Estimated by a model fitted to DFT

We ran ML-predicted r²SCAN+rVV10 on HfW2 (100) deposited on Fe2B (001) and found that its W_sep is 5.33 J/m2.

We ran ML-predicted r²SCAN+rVV10 on MoC (10-10) deposited on SrSnO3 (010) (remark: this method failed a lab check: work of separation) and found that its W_sep is 2.18 J/m2.

When Pnma Sr3GeO(100) on Fm-3m GeTe(110) is calculated with ML-predicted r²SCAN+rVV10, the W_sep is 1.32 J/m2.

We ran ML-predicted r²SCAN+rVV10 on TaRu (110) deposited on TiN (100) and found that its W_sep is 3.06 J/m2.

When Cs (100) deposited on TaRu (101) is calculated with ML-predicted r²SCAN+rVV10, the W_sep is 1.04 J/m2.

We ran ML-predicted r²SCAN+rVV10 on CsF (100) deposited on MgSiAs2 (110) and found that its W_sep is 0.53 J/m2.

When YGe (010) deposited on Mg2Sn (111) is calculated with ML-predicted r²SCAN+rVV10 (remark: this method failed a lab check: work of separation), the W_sep is 1.36 J/m2.

We ran ML-predicted r²SCAN+rVV10 on Cu3Al (001) deposited on Tb (0001) and found that its W_sep is 3 J/m2.

We ran ML-predicted r²SCAN+rVV10 on CoSi (100) deposited on hexagonal Co (10-11) and found that its W_sep is 4.11 J/m2.

We ran ML-predicted r²SCAN+rVV10 on In (001) deposited on Sr3SiO (010) (remark: this method failed a lab check: work of separation) and found that its W_sep is 1.28 J/m2.

We ran ML-predicted r²SCAN+rVV10 on P63/mmc Mg(10-10) on P4/nmm CuMnAs(100) and found that its W_sep is 1.66 J/m2.

When Fe (110) deposited on TmMg (100) is calculated with ML-predicted r²SCAN+rVV10, the W_sep is 3.15 J/m2.

When I4/mcm CuAl2(101) on Fm-3m NaH(100) is calculated with ML-predicted r²SCAN+rVV10 (remark: this method failed a lab check: work of separation), the W_sep is 0.61 J/m2.

When Pm-3m Ti3AlC(100) on Pm-3m BaSnO3(100) is calculated with ML-predicted r²SCAN+rVV10 (remark: this method failed a lab check: work of separation), the W_sep is 3.71 J/m2.

When Fm-3m Ir(110) on Fm-3m NaBr(110) is calculated with ML-predicted r²SCAN+rVV10 (remark: this method failed a lab check: work of separation), the W_sep is 0.86 J/m2.

We ran ML-predicted r²SCAN+rVV10 on Fm-3m Mg2Si(110) on Pa-3 SrN2O6(110) and found that its W_sep is 1.56 J/m2.